{"formula": "non-crystalline silicon magnesium oxynitride (Mg/(Si+Mg) = 0.31, N/(N+O) = 0.08)", "xc": "ML-r²SCAN", "remark": "a learned potential made the glass", "ΔEf [eV/atom]": -2.74}
{"formula": "non-crystalline Ge0.1As0.15Te0.75", "xc": "ML-r2SCAN+D3", "remark": "a learned potential made the glass", "ΔEf [eV/atom]": 0.11}
{"formula": "non-crystalline Al0.44Si0.42La0.14O1.71", "xc": "ML-r²SCAN", "remark": "a learned potential made the glass", "ΔEf [eV/atom]": -3.13}
{"formula": "non-crystalline Al0.47Sc0.35Ta0.18O1.68", "xc": "ML-r²SCAN", "remark": "a learned potential made the glass", "ΔEf [eV/atom]": -3.25}
{"formula": "non-crystalline Sb0.43Te0.2Se0.37", "xc": "ML-r2SCAN+D3", "remark": "a learned potential made the glass", "ΔEf [eV/atom]": -0.11}
{"formula": "non-crystalline Ge0.25As0.33Sb0.17Se0.25", "xc": "ML-r2SCAN+D3", "remark": "a learned potential made the glass", "ΔEf [eV/atom]": 0.00}
{"formula": "non-crystalline Al0.6Ta0.21La0.16Si0.03O1.72", "xc": "ML-r²SCAN", "remark": "a learned potential made the glass", "ΔEf [eV/atom]": -3.21}
{"formula": "non-crystalline As0.3Sb0.11Te0.59", "xc": "ML-r2SCAN+D3", "remark": "a learned potential made the glass", "ΔEf [eV/atom]": 0.09}
{"formula": "non-crystalline silicon lanthanum yttrium oxynitride (La/(Si+La+Y) = 0.4, Y/(Si+La+Y) = 0.12, N/(N+O) = 0.2)", "xc": "ML-r²SCAN", "remark": "a learned potential made the glass", "ΔEf [eV/atom]": -2.99}
{"formula": "melt-quenched amorphous Si–Ti–Sr–O (20.1 at.% Si, 11.9 at.% Ti, 2 at.% Sr and 66 at.% O)", "xc": "ML-r²SCAN", "remark": "a learned potential made the glass", "ΔEf [eV/atom]": -2.99}
{"formula": "non-crystalline silicon aluminum yttrium oxynitride (Al/(Si+Al+Y) = 0.35, Y/(Si+Al+Y) = 0.14, N/(N+O) = 0.11)", "xc": "ML-r²SCAN", "remark": "a learned potential made the glass", "ΔEf [eV/atom]": -2.87}
{"formula": "non-crystalline Sb0.33Te0.67", "xc": "ML-r2SCAN+D3", "remark": "a learned potential made the glass", "ΔEf [eV/atom]": 0.01}
{"formula": "non-crystalline silicon scandium oxynitride (Sc/(Si+Sc) = 0.24, N/(N+O) = 0.28)", "xc": "ML-r²SCAN", "remark": "a learned potential made the glass", "ΔEf [eV/atom]": -2.49}
{"formula": "non-crystalline Si0.66La0.18Ti0.16O1.91", "xc": "ML-r²SCAN", "remark": "a learned potential made the glass", "ΔEf [eV/atom]": -3.10}
{"formula": "non-crystalline silicon strontium oxynitride (Sr/(Si+Sr) = 0.23, N/(N+O) = 0.2)", "xc": "ML-r²SCAN", "remark": "a learned potential made the glass", "ΔEf [eV/atom]": -2.60}
{"formula": "amorphous Sb85Al15 oxynitride with 38% N", "xc": "ML-r²SCAN", "remark": "a learned potential made the glass", "ΔEf [eV/atom]": -1.24}